Machine-learning estimates, not calculations

Calculations on the nearest-neighbour pair of Ag substituting for Al and interstitial N in 2H-AlN with ML-estimated HSE06 yield a complex binding energy, Ag_Al(-2) + N_i(-3) → Ag_Al–N_i(-5) of -1.98 eV.
With surrogate HSE06, we obtain for a complex of a missing Ti atom and a Fe interstitial in rutile TiO2 a pair binding energy (v_Ti(-4) + Fe_i(+3) → v_Ti–Fe_i(-1)) of 2.04 eV.
Calculations on C on the O sublattice next to the As-on-Sc substitution in cubic Sc2O3 in Ia-3 with surrogate HSE06 yield a charge-conserving binding energy for As_Sc(-2) + C_O(-2) → As_Sc–C_O(-4) of 0.33 eV.
With ML-HSE06, we obtain for Hf substituting for B next to a Na atom at an interstitial site in BN in F-43m a binding energy (attraction positive) for Hf_B(0) + Na_i(+1) → Hf_B–Na_i(+1) of 0.87 eV.
Calculations on a complex of lithium replacing an aluminum atom and a sodium atom at an interstitial site in corundum (Al2O3) with ML-estimated HSE06 yield an energy released by the reaction Li_Al(-2) + Na_i(+1) → Li_Al–Na_i(-1) of 1.48 eV.
With ML-DFT-HSE06, we obtain for an interstitial vanadium atom neighboring a zinc self-interstitial in B4 zinc(II) oxide an E_b for (vanadium_{i}–Zn_{i})•• from vanadium_{i}• + Zn_{i}•• + e⁻ (positive means attraction) of -0.15 eV.
With ML-HSE06, we obtain for substitutional Cl on the C site as a nearest neighbour of N substituting for C in 4H-SiC a Fermi-level-dependent binding energy at mid-gap of -0.94 eV.
Calculations on the nearest-neighbour configuration of one Si atom in place of a host As atom and the Te_As substitutional defect in zinc-blende GaAs with estimated HSE06 yield a binding energy (attraction positive) for Si_As(-1) + Te_As(+1) → Si_As–Te_As(0) of 0.28 eV.
With ML-HSE06, we obtain for the 1NN complex of the Sn-on-Hf substitution with Sr substituting for Hf in hafnon, HfSiO4 a binding energy (positive if they attract) (Sn_Hf(0) + Sr_Hf(+1) → Sn_Hf–Sr_Hf(+1)) of 0.19 eV.
Calculations on the Li_i-O_i complex in α-quartz SiO2 with ML-estimated HSE06 yield a defect-pair binding energy for Li_i(+1) + O_i(-1) → Li_i–O_i(0) of 1.67 eV.
With ML-predicted HSE06, we obtain for the Co_i defect directly beside the H_i defect in orthorhombic Si2N2O a neutral complex dissociation energy of 3.35 eV.
Calculations on interstitial H next to interstitial Li in diamond cubic Si in Fd-3m with ML-estimated HSE06 yield a binding energy of the +2 complex of -0.31 eV.
With estimated HSE06, we obtain for interstitial F next to interstitial K in zinc-blende ZnSe a neutral binding energy of 2.77 eV.
Calculations on an Ag atom occupying a Be site paired with Sc substituting for Be in wurtzite BeO with estimated HSE06 yield a binding energy when E_F lies at the conduction band's bottom of 0.33 eV.
With ML-estimated HSE06, we obtain for the Al_Hf-N_i complex in HfO2 in Pca21 a neutral binding energy of 2.56 eV.
Calculations on the Y_Si-V_Si complex in β-Si3N4 in P63/m with ML-estimated HSE06 yield a binding energy (positive if they attract) (Y_Si(-1) + v_Si(-4) → Y_Si–v_Si(-5)) of -0.86 eV.